Within ML-r2SCAN+rVV10, RbYS<sub>2</sub>(10-14) (R-3m)/GaAs(100) (F-43m) (remark: this method failed a lab check) is found to have a work of separation of 0.77 J/m².
Within ML-HSE06 + SOC, In<sub>x</sub>Ga<sub>1−x</sub>As (x = 0.3125)/In<sub>0.3125</sub>Al<sub>0.3125</sub>Ga<sub>0.375</sub>P on a (001) GaAs substrate (remark: this method failed a lab check) is found to have a hole barrier from the first layer into the second of 0.72 eV.
A single Te ↔ Ti site swap in orthorhombic Ti<sub>9</sub>Te<sub>2</sub> (Pbam) (charge: 0) was studied in ML-r2SCAN, where its energy to exchange two nearby atoms equals 1.79 eV.
amorphous La45Zr36Mo19 oxide was studied in ML-r2SCAN+rVV10 (remark: a learned potential made the glass), where its density equals 5.87 g/cm³.
rhombohedral Ag<sub>2</sub>Hf<sub>3</sub>OF<sub>12</sub> (R-3m) was studied in ML-r2SCAN, where its bulk modulus equals 93 GPa.
Within ML-r2SCAN, tetragonal Ba<sub>2</sub>Mg (I4/mmm) is found to have a phonon-limited resistivity at 300 K of 52 μΩ cm.
rhombohedral Bi<sub>14</sub>Te<sub>13</sub>S<sub>8</sub> (R-3) (temperature: 300 K) was studied in ML-r2SCAN+rVV10, where its isotopically pure lattice thermal conductivity equals 1.08 W/(m K).
Within ML-r2SCAN+rVV10 with HSE06 band edges, the 1L ZrS<sub>2</sub>/Au(100) interface (remark: this method failed a lab check) is found to have an electron barrier of 0.36 eV.
Within ML-r2SCAN, a-Ni<sub>71</sub>Zr<sub>23</sub>B<sub>6</sub> (remark: a learned potential made the glass) is found to have a formation energy of -0.28 eV/atom.
A V<sub>P</sub> center in rhombohedral BaGaCuP<sub>2</sub> (R3m) (in the growth environment that most promotes this defect) was studied in ML-r2SCAN with HSE06 band edges (remark: further charges may be stable), where its formation energy with Fermi level in mid gap equals 1.53 eV.
The (201) facet of orthorhombic ScZrAu<sub>6</sub> (Pmm2) was studied in ML-PBEsol, where its surface energy equals 1.33 J/m2.
Within ML-HSE06, tetragonal Na<sub>2</sub>LiVO<sub>4</sub> (I-4) is found to have a static dielectric constant of 6.31.
KTaO<sub>3</sub>/CaZrO<sub>3</sub> on a (001) PbSn<sub>0.75</sub>Ti<sub>0.25</sub>O<sub>3</sub> substrate was studied in an ML model of a dielectric-dependent hybrid + SOC (remark: this method failed a lab check), where its electron barrier from the first layer into the second equals 2.06 eV.
TlLa3O6 (Cmc21) was studied in ML-r2SCAN, where its bulk modulus equals 113 GPa.
tetragonal Rb<sub>2</sub>InHf<sub>4</sub>O<sub>10</sub>F (I4/m) was studied in ML-HSE06, where its electronic permittivity equals 3.33.
Within ML-r2SCAN+rVV10, non-crystalline Al<sub>62</sub>N<sub>22</sub>C<sub>16</sub> (ρ = 2.174 g/cm³) (remark: a learned potential made the glass) is found to have a Young's modulus of 150 GPa.
The (1-11) facet of triclinic HgHf<sub>2</sub>O<sub>5</sub> (P-1) was studied in ML-r2SCAN, where its ionization energy equals 6.84 eV.
the Ag(Zn) alloy at 700 K was studied in ML-r2SCAN, where its free energy of segregation to grain boundaries equals -0.14 eV.
rhombohedral Y<sub>3</sub>ScC<sub>2</sub> (R-3m) was studied in ML-rev-vdW-DF2, where its formation energy equals -0.40 eV/atom.
Within ML-HSE06 + SOC, GaAs<sub>1−x</sub>Sb<sub>x</sub> (x = 0.4375)/GaSb on a (001) GaAs<sub>0.5</sub>P<sub>0.5</sub> substrate (remark: this method failed a lab check) is found to have a hole barrier from the first layer into the second of -0.56 eV.
non-crystalline In<sub>2</sub>O<sub>3</sub>-SnO<sub>2</sub>-SiO<sub>2</sub> (molar ratio 37.9:34.5:27.6) was studied in ML-r2SCAN (remark: a learned potential made the glass), where its static dielectric constant equals 13.2.
Within ML-r2SCAN+rVV10, amorphous Hf79Zn21 oxynitride with 8% N (remark: a learned potential made the glass) is found to have a density of 9.08 g/cm³.
Within ML-r2SCAN, orthorhombic YAg<sub>7</sub>Al<sub>5</sub> (Imm2) is found to have a plasma frequency of 4.23 eV.
In0.5625Al0.1875Ga0.25As/In0.125Ga0.875As on InP(001) was studied in ML-HSE06 + SOC (remark: this method failed a lab check), where its hole barrier from the first layer into the second equals -0.23 eV.
β-(Al<sub>x</sub>Ga<sub>1−x</sub>)<sub>2</sub>O<sub>3</sub> (x = 0.375)/β-Al<sub>0.5</sub>In<sub>0.25</sub>Ga<sub>1.25</sub>O<sub>3</sub> on a (010) β-Al<sub>1.25</sub>In<sub>0.25</sub>Ga<sub>0.5</sub>O<sub>3</sub> substrate was studied in an ML model of a dielectric-dependent hybrid + SOC (remark: this method failed a lab check), where its hole barrier from the first layer into the second equals -0.10 eV.
tetragonal Lu<sub>2</sub>MoO<sub>6</sub> (P4<sub>2</sub>/mnm) was studied in ML-r2SCAN+rVV10, where its estimated band gap equals 2.06 eV.
Within ML-r2SCAN, the (111) facet of cubic Ca<sub>6</sub>Bi<sub>2</sub>ON (Fm-3m) is found to have a surface energy of 0.70 J/m2.
CdZr/amorphous HfSiO<sub>4</sub> was studied in ML-r2SCAN (remark: a learned potential made the glass; this method failed a lab check), where its effective work function equals 3.89 eV.
crystalline Pd<sub>3</sub>Ir/amorphous HfO<sub>2</sub> was studied in ML-r2SCAN (remark: a learned potential made the glass), where its unrelaxed work of separation equals 1.27 J/m².
P on S's site in CdZn2Be2S5 (P21) was studied in an ML model of the study of a defect (r2SCAN+rVV10, against HSE06's band edges, with one trapped carrier's self-interaction removed) (remark: further charges may be stable), where its defect's formation energy in mid-gap, under the growth that favours it equals 0.68 eV.
triclinic SrMnWO<sub>6</sub> (P-1) was studied in ML-r2SCAN+U, where its hole mass equals 6.3 m_e.
monoclinic Li<sub>3</sub>Ta<sub>6</sub>O<sub>11</sub> (P2<sub>1</sub>) was studied in ML-r2SCAN, where its bulk modulus equals 150 GPa.